Surrogate-model predictions for materials that may not exist:

Br₂Ge₁₄H₁₃NO₂S (P-1, No. 2) by ML-r²SCAN+SOC => conduction-band spin splitting 0.0 meV
(111) Ir₂PZn surface (Fm-3m, No. 225) by ML-r²SCAN => half the trace of the surface stress tensor (tensile positive) 2.84 N/m
Zr4Zn6Ag9Pd3C2O20 (Pmm2) by ML-r²SCAN => zero-point energy correction 58.7 meV per atom
HfC(100)/Na₂O(110) stack, fit 4 by ML-r²SCAN+rVV10 with HSE06 band edges (remark: this method failed a lab check) => Schottky barrier Φp 3.12 eV